Estimates from a network trained on simulations for known or invented materials (not calculations).

Calculations on the (110) surface plane of tetragonal K₂SeC₄ (space group No. 139) with ML-r2SCAN yield a surface energy of 0.2 J/m2.
With ML-r2SCAN, we obtain for the (100) surface plane of orthorhombic SrFe₁₄Si (space group No. 65) a surface energy of 1.8 J/m2.
With ML-r2SCAN+rVV10, we obtain for the (001) surface plane of monoclinic LiBaAl₃N₄ (space group No. 8) a surface energy of 1.2 J/m2.
Calculations on the (011) surface plane of orthorhombic Er₂Au (space group No. 62) with ML-r2SCAN yield a surface energy of 1.3 J/m2.
With ML-r2SCAN+U+rVV10, we obtain for the (231) surface plane of tetragonal Ba₅Sm₈Mn₄O₂₁ (space group No. 87) a surface energy of 1.3 J/m2.
Calculations on the (110) surface plane of cubic ZrRuTe (space group No. 216) with ML-r2SCAN yield a surface energy of 1.5 J/m2.
Calculations on the (211) surface plane of cubic Cs₄CdGa₁₂Sb₆P₄ (space group No. 217) with ML-r2SCAN yield a surface energy of 0.6 J/m2.
Calculations on the (111) surface plane of orthorhombic dipotassium ditungstate (space group No. 64) with ML-r2SCAN yield a surface energy of 0.3 J/m2.